Crystal	Space group	Functional	Remark	ω_max(Γ) [cm^-1]
Nb₂Ba₄O₉	P6̄2m	ML-r²SCANh	without LO-TO splitting	816